Learned estimates of DFT results (not calculations).

ML-r2SCAN+rVV10 run on amorphous Si31B31Al27P11 oxide (remark: a learned potential made the glass) finished: mass density = 2.24 g/cm³
ML-r2SCAN+rVV10 run on amorphous Sb39Ga37Zn24 oxide (remark: a learned potential made the glass) finished: mass density = 5.74 g/cm³
ML-r2SCAN+rVV10 run on amorphous Cu62Hf31Pb7 oxide (remark: a learned potential made the glass) finished: mass density = 7.54 g/cm³
ML-r2SCAN+rVV10 run on amorphous Si38Zn37Hf25 oxynitride with 45% N (remark: a learned potential made the glass) finished: mass density = 5.76 g/cm³
ML-r2SCAN+rVV10 run on amorphous 55Nb2O5·39In2O3·6B2O3 (remark: a learned potential made the glass) finished: mass density = 5.25 g/cm³
ML-r2SCAN+rVV10 run on amorphous La0.92Si0.08O1.082N0.305 (remark: a learned potential made the glass) finished: mass density = 6.04 g/cm³
ML-r2SCAN+rVV10 run on amorphous 60.1BaO·25.2Al2O3·14.7In2O3 (remark: a learned potential made the glass) finished: mass density = 4.95 g/cm³
ML-r2SCAN+rVV10 run on amorphous Hf48Al44Zr8 oxide (remark: a learned potential made the glass) finished: mass density = 6.88 g/cm³
ML-r2SCAN+rVV10 run on amorphous Hf57Si34Ni9 oxide (remark: a learned potential made the glass) finished: mass density = 6.66 g/cm³
ML-DFT-r2SCAN run on amorphous Hf52Cu10B29O9 (remark: a learned potential made the glass) finished: mass density = 11.84 g/cm³
ML-r2SCAN+rVV10 run on amorphous 49SiO2·43SnO2·8WO3 (remark: a learned potential made the glass) finished: mass density = 4.27 g/cm³
ML-r2SCAN+rVV10 run on amorphous In10Ge53Te19Se18 (remark: a learned potential made the glass) finished: mass density = 5.39 g/cm³